# Estimates from a network trained on simulations for materials that may not exist

According to ML-DFT-LDA, TaMnNi$_{14}$ in P4/mmm, tetragonal has a modulus of elasticity in shear of 105 GPa.
At the ML-DFT (r2SCAN) level, Ga$_{3}$Al$_{5}$O$_{12}$ in P$\bar{1}$, triclinic shows a high-frequency dielectric constant of 3.25.
According to ML-r²SCAN+rVV10, K$_{2}$VNi$_{3}$Se$_{10}$ in Pmm2, orthorhombic has a compression modulus of 28.6 GPa.
At the ML-DFT (r2SCAN) level, La2Fe2Cu5 in C2/m shows a modulus of elasticity in shear of 28.4 GPa.
According to ML-DFT (r2SCAN), MgAgAs (100) in C2/m, monoclinic has a r²SCAN adsorption energy of Cl of -1.29 eV.
According to ML-r²SCAN with HSE06's shift, amorphous Nb78P22 oxynitride with 60% N (remark: a learned potential made the glass; this method failed a lab check) has an estimated Tauc-plot optical bandgap of 2.91 eV.
According to ML-DFT (r2SCAN), YFe$_{4}$B in P6/mmm, hexagonal has an intrinsic resistivity at 300 K of 29.6 μΩ cm.
At the ML model of the study of adsorption in HSE06+D4 (starting from r²SCAN+rVV10's structures) level, Ag$_{2}$GeSiSe$_{4}$ (001) in I$\bar{4}$2m, tetragonal shows a ΔE_O* (HSE06+D4) of 1.42 eV.
At the ML-DFT (PBEsol) level, MgCuSb (110) in F$\bar{4}$3m, cubic shows a surface energy of 0.87 J/m^2.
At the ML-r²SCAN+rVV10 level, amorphous Ta51Nb38Ge11 oxide (remark: a learned potential made the glass) shows a density ρ of 5.78 g cm⁻³.
At the ML-DFT (r2SCAN) level, Ag2CuP2O7 in C2/c shows a conduction-band effective mass of 23.5 mₑ.
According to ML-r²SCAN+rVV10, non-crystalline hafnium aluminum oxynitride (Al/(Hf+Al) = 0.06, N/(N+O) = 0.5) (remark: a learned potential made the glass) has a formation energy per atom of -2.67 eV atom⁻¹.